Throughout this document, values are a machine-learned model's estimates of what the named functional would produce, not calculations or measurements. Some random noise has been added.

Entry for an interstitial aluminum atom attached to a monovacancy with four Sn substituted in its first shell in diamond-cubic Ge (Fd-3m): surrogate HSE06 hybrid DFT incremental binding energy (separate cluster and interstitial minus the combined complex, all neutral) = about 3.2 eV.
The value we adopt for the surrogate HSE06 hybrid DFT incremental binding energy (separate cluster and interstitial minus the combined complex, all neutral) of Si containing interstitial hafnium attached to a complex of one vacancy and four Ge on adjoining lattice sites is about 3.0 eV.
With exchange and correlation described by surrogate HSE06 hybrid DFT, the total vacancy-dopant binding energy for a cluster of one N and one Al substituted next to a vacancy in diamond-cubic germanium (remark: all defects neutral) is 2.0 eV.
The surrogate HSE06 hybrid DFT result for the binding energy (positive if they attract) (between neutral defects) of a complex of an Ag substitutional and a Mo substitutional in diamond-cubic Ge is 0.34 eV.
Modelling the Al(Ge)–B(Ge) complex in zinc-blende SiGe (#216, ordered alloy phase) with surrogate HSE06 hybrid DFT, one finds that the binding energy of the complex for neutral pair from neutral constituents (energy cost of separating the pair) is 0.0 eV.
Surrogate HSE06 hybrid DFT puts the binding energy of the complex (neutral defects, energy released on pairing) for the complex formed by a substitutional Mn atom and an O interstitial defect in Si-I at 0.54 eV.
Density functional theory with surrogate HSE06 hybrid DFT puts the association energy for neutral pair from neutral constituents (positive if bound) for substitutional Pt next to substitutional Pd in Ge at 0.33 eV.
